{"compound": "amorphous As12Ge7Te81", "method": "an ML model of a learned potential", "density [g/cm3]": 5.6}
{"compound": "amorphous SrO-doped SiO2 (24 mol% SrO)", "method": "an ML model of a learned potential", "density [g/cm3]": 2.8}
{"compound": "amorphous Sb15Ge16Ga7Se62", "method": "an ML model of a learned potential", "density [g/cm3]": 4.6}
{"compound": "amorphous S39Si32Sb29", "method": "an ML model of a learned potential", "density [g/cm3]": 3.2}
{"compound": "amorphous Sb11Ga9Se80", "method": "an ML model of a learned potential", "density [g/cm3]": 4.6}
{"compound": "amorphous Te62Ga21S17", "method": "an ML model of a learned potential", "density [g/cm3]": 5.1}
{"compound": "amorphous Si0.93Sr0.07O1.38N0.37", "method": "an ML model of a learned potential", "density [g/cm3]": 2.6}
{"compound": "amorphous Se84Ta11Y5 oxide", "method": "an ML model of a learned potential", "density [g/cm3]": 4.1}
{"compound": "amorphous SiO2-MgO (molar ratio 63:37)", "method": "an ML model of a learned potential", "density [g/cm3]": 2.5}
{"compound": "amorphous Ge25Si6Te31Se38", "method": "an ML model of a learned potential", "density [g/cm3]": 4.5}
{"compound": "amorphous Al2O3-doped SiO2 (7 mol% Al2O3)", "method": "an ML model of a learned potential", "density [g/cm3]": 2.2}
{"compound": "amorphous Si0.49Sr0.33Mg0.18O0.99N0.33", "method": "an ML model of a learned potential", "density [g/cm3]": 3.4}
{"compound": "amorphous Ga26Ge11As3Se60", "method": "an ML model of a learned potential", "density [g/cm3]": 4.5}
{"compound": "amorphous Sr0.4Mg0.31Te0.29O0.79N0.34", "method": "an ML model of a learned potential", "density [g/cm3]": 4.2}
{"compound": "amorphous Te77Si12Ge7As4", "method": "an ML model of a learned potential", "density [g/cm3]": 5.1}
{"compound": "amorphous S60As20Ga12Se8", "method": "an ML model of a learned potential", "density [g/cm3]": 3.1}